ML estimates for known or invented materials:

With ML-HSE06, we obtain for the LaCrOSe2 (1 0 0) surface (Pnma, #62) (from the bulk band edges) an IP of 5.2 eV.